Estimates for ideal, clean interfaces

ML-estimated r2SCAN+rVV10 run on YbSi2(11-20) (P6/mmm)/PdGa(100) (P213) finished: separation work = 1.89 J/m2
ML-estimated r2SCAN+rVV10 run on Y5Si3(0001) (P63/mcm)/InSe(0001) (P-6m2) (remark: this method failed a lab check: work of separation) finished: separation work = 2.16 J/m2
ML-estimated r2SCAN+rVV10 run on Rh(001) on NiSi(210) (MnP structure) (remark: this method has passed no lab check, and failed one on pairs that react) finished: ideal work of separation (W_sep) = 4.53 J/m2
ML-estimated r2SCAN+rVV10 run on Fm-3m TaC(100) on Fm-3m AgBr(100) (remark: this method failed a lab check: work of separation) finished: separation work = 0.84 J/m2
ML-estimated r2SCAN+rVV10 run on Hf3Ge2(100) (P4/mbm)/Ni3Ge(100) (Pm-3m) finished: separation work = 4.89 J/m2
ML-estimated r2SCAN+rVV10 run on NiB(010) (Cmcm)/Mo3B2(201) (P4/mbm) finished: separation work = 3.68 J/m2
ML-estimated r2SCAN+rVV10 run on ZrTe(10-11) (P-6m2)/AgInS2(101) (I-42d) (remark: this method failed a lab check: work of separation) finished: separation work = 2.03 J/m2
ML-estimated r2SCAN+rVV10 run on R-3c Ti2O3(0001) on Cmce Ga(100) finished: separation work = 1.77 J/m2